A fitted model's guesses:

[ML-r2SCAN with HSE06's shift] glassy SiLaAlOx (Si:La:Al = 77:16:7) (remark: a learned potential made the glass; this method failed a lab check): predicted Tauc optical gap = 6.62 eV
[ML-r2SCAN with HSE06's shift] amorphous Hf0.68Si0.32OxNy (N/(N+O) = 0.1) (remark: a learned potential made the glass; this method failed a lab check): predicted Tauc optical gap = 4.77 eV
[ML-r2SCAN with HSE06's shift] amorphous SrO-Sc2O3-TiO2 (26.6 mol% Sc2O3 and 6.3 mol% TiO2, balance SrO) (remark: a learned potential made the glass; this method failed a lab check): predicted Tauc optical gap = 4.76 eV
[ML-r2SCAN with HSE06's shift] amorphous SiO2-Ta2O5-HfO2 (17.1 mol% HfO2 and 14.3 mol% Ta2O5, balance SiO2) (remark: a learned potential made the glass; this method failed a lab check): predicted Tauc optical gap = 5.29 eV
[ML-r2SCAN with HSE06's shift] amorphous Ge19S34Se47 (remark: a learned potential made the glass; this method failed a lab check): predicted Tauc optical gap = 1.97 eV
[ML-r2SCAN with HSE06's shift] amorphous Ga18Sb4Te78 (remark: a learned potential made the glass; this method failed a lab check): predicted Tauc optical gap = 0.64 eV
[ML-r2SCAN with HSE06's shift] amorphous Y2O3-TiO2-SiO2 (35.7 mol% TiO2 and 9.3 mol% SiO2, balance Y2O3) (remark: a learned potential made the glass; this method failed a lab check): predicted Tauc optical gap = 4.59 eV
[ML-r2SCAN with HSE06's shift] amorphous Si93Mo7 oxynitride with 34% N (remark: a learned potential made the glass; this method failed a lab check): predicted Tauc optical gap = 3.97 eV